Within ML-r²SCAN, MnCoGe₂ in C2/m is found to have an optical absorption per unit volume of a small spherical particle in water between 700 and 1350 nm of 4.77 μm²/μm³. SrRh₂Ga₉ in P6/mmm was studied in ML-r²SCAN, where its optical absorption per unit volume of a small spherical particle in water between 700 and 1350 nm equals 2.43 μm²/μm³. Within ML-r2SCAN+rVV10, Sn₃PAs₂ in Fmm2 is found to have an optical absorption per unit volume of a small spherical particle in water between 700 and 1350 nm of 5.76 μm²/μm³. Within ML-r²SCAN, LaAg₂Ga₄Si in Pmm2 is found to have an optical absorption per unit volume of a small spherical particle in water between 700 and 1350 nm of 3.86 μm²/μm³. Within ML-r²SCAN, Lu₄Al₄GaB₃₀ in P2/m is found to have an optical absorption per unit volume of a small spherical particle in water between 700 and 1350 nm of 9.2 μm²/μm³. Within ML-r²SCAN, CoCu₄Al₄ in I4/m is found to have an optical absorption per unit volume of a small spherical particle in water between 700 and 1350 nm of 4.40 μm²/μm³. LaMgSn in Pnma was studied in ML-r²SCAN, where its optical absorption per unit volume of a small spherical particle in water between 700 and 1350 nm equals 5.39 μm²/μm³. Sc₄MoPd₅ in P4/mmm was studied in ML-r²SCAN, where its optical absorption per unit volume of a small spherical particle in water between 700 and 1350 nm equals 5.48 μm²/μm³. Mn₆OsTe in Cmmm was studied in ML-r²SCAN, where its optical absorption per unit volume of a small spherical particle in water between 700 and 1350 nm equals 4.61 μm²/μm³. Within ML-r²SCAN, CePt₂Sn₂ in P4/nmm is found to have an optical absorption per unit volume of a small spherical particle in water between 700 and 1350 nm of 6.78 μm²/μm³. Sr₆Hf₉Ga₉Ag₁₀Pt₁₂ in I4₁md was studied in ML-r²SCAN, where its optical absorption per unit volume of a small spherical particle in water between 700 and 1350 nm equals 5.70 μm²/μm³. Within ML-r²SCAN, GaO₄Se₈ in P-3 is found to have an optical absorption per unit volume of a small spherical particle in water between 700 and 1350 nm of 3.06 μm²/μm³. Within ML-r2SCAN+rVV10, BaPdGe₂ in Cmcm is found to have an optical absorption per unit volume of a small spherical particle in water between 700 and 1350 nm of 8.11 μm²/μm³. Cu4ZrSn in F-43m was studied in ML-r²SCAN, where its optical absorption per unit volume of a small spherical particle in water between 700 and 1350 nm equals 2.76 μm²/μm³. Cu₂NiSn in Pmmn was studied in ML-r²SCAN, where its optical absorption per unit volume of a small spherical particle in water between 700 and 1350 nm equals 6.03 μm²/μm³. RhPtCu₂ in I-4m2 was studied in ML-r²SCAN, where its optical absorption per unit volume of a small spherical particle in water between 700 and 1350 nm equals 2.98 μm²/μm³. Ca2MnCuNi4 in Immm was studied in ML-r2SCAN+rVV10, where its optical absorption per unit volume of a small spherical particle in water between 700 and 1350 nm equals 5.27 μm²/μm³. Co₂Ni₂Pb₃ in Cmcm was studied in ML-r²SCAN, where its optical absorption per unit volume of a small spherical particle in water between 700 and 1350 nm equals 4.34 μm²/μm³. Within ML-r²SCAN, Tl8C3NO4 in R-3m is found to have an optical absorption per unit volume of a small spherical particle in water between 700 and 1350 nm of 6.40 μm²/μm³. Within ML-r²SCAN, Ca₂Ir₂Rh₂C in C2/m is found to have an optical absorption per unit volume of a small spherical particle in water between 700 and 1350 nm of 5.33 μm²/μm³. Within ML-r²SCAN, SbAgZn4 in C2/m is found to have an optical absorption per unit volume of a small spherical particle in water between 700 and 1350 nm of 3.03 μm²/μm³. La15Hf5In4Ru8 in I4/mcm was studied in ML-r²SCAN, where its optical absorption per unit volume of a small spherical particle in water between 700 and 1350 nm equals 4.62 μm²/μm³. Within ML-r²SCAN, Sr₂Zn₄In₃Ga in P-4m2 is found to have an optical absorption per unit volume of a small spherical particle in water between 700 and 1350 nm of 6.49 μm²/μm³. YAu₃Ti₄ in P4/mmm was studied in ML-r²SCAN, where its optical absorption per unit volume of a small spherical particle in water between 700 and 1350 nm equals 5.40 μm²/μm³.